Estimates for ideal, clean interfaces

R-3m Ti5Al2C3(0001) on I41/a CaWO4(001) | surrogate r2SCAN+rVV10 (remark: this method failed a lab check: work of separation) | interface separation energy: 2.52 J/m^2
Pd3Te2(010)/TlCl(100) junction | surrogate r2SCAN+rVV10 (remark: this method failed a lab check: work of separation) | interface separation energy: 0.69 J/m^2
TbMg(100)/Sr2Sn(001) junction | surrogate r2SCAN+rVV10 (remark: this method failed a lab check: work of separation) | interface separation energy: 1.29 J/m^2
Re(0001) coating on α-silicon nitride-structured Si3N4(0001) | surrogate r2SCAN+rVV10 (remark: this method failed its lab check) | work of interfacial separation per unit area: 2.57 J/m^2